Lu2MgTe4 (Fd-3m) was studied in ML-DD-r2SCANH with spin-orbit coupling, where its predicted band gap equals 1.6 eV.